Learned estimates of DFT results for possibly hypothetical materials.

Task: estimate the ML-r2SCAN meta-GGA result for strontium palladium rhodium germanide (Sr$_{2}$Pd$_{3}$RhGe$_{4}$) in P$\bar{4}$m2.
Answer: Poisson's ratio 0.348

Q: What does ML-r2SCAN meta-GGA give for YAlNiPd$_{4}$ intermetallic in Immm?
A: The L* is 80.4.